However they are worded, all statements below give machine-learned estimates of the named method's results, not calculations or measurements. Some random noise has been added.

Evaluating the relaxed work of separation for TiN(001) on SiC(110) (zinc blende structure) with 4.7 fluorine atoms per square nanometre trapped beneath the film (remark: this method failed its lab check) with ML-predicted r2SCAN+rVV10 gives 1.7 J/m².
The ML-predicted r2SCAN meta-GGA value of the minimum segregation energy (interface minus semiconductor interior, at the most favourable site) for a single zirconium interstitial at the plane of contact between Co and SiGe(110) (remark: an idealized interface) is -2.7 eV.
The work of separation after relaxation for the Ni(111)/ZrO2(101) (tetragonal zirconia structure) interface after the addition of boron at 4.4 atoms per nm² (remark: this method failed a lab check: a work of adhesion's change between two substrates), according to ML-predicted r2SCAN+rVV10, is about 1.9 J/m².
At the ML-predicted HSE06 hybrid DFT level, the pairing energy (neutral pair from neutral constituents, positive = bound) for a Ce vacancy defect next to a Na substitutional on Ce in ceria (CeO2) (Fm-3m, #225) is about -0.8 eV.
The entry for a film of Cu(111) on Ti2N(111) (anti-rutile type) with oxygen at a coverage of 1/4 ML at the interface (remark: this method has passed no lab check, and failed one on pairs that react) records the ML-predicted r2SCAN+rVV10 relaxed work of separation (cost per unit area of detaching the film, with the impurity on the more favourable face) as 1.4 J/m².
Within ML-predicted r2SCAN meta-GGA, the segregation energy (minimum dopant energy over interface sites minus its energy within the semiconductor) for a single platinum interstitial at the Si(110) face beneath a layer of Er3Si5 (remark: an idealized interface) comes to about -3.4 eV.
